La2AsTe (space group R-3m), (01-15) surface / ML-r2SCAN meta-GGA / surface energy 0.7 J m⁻²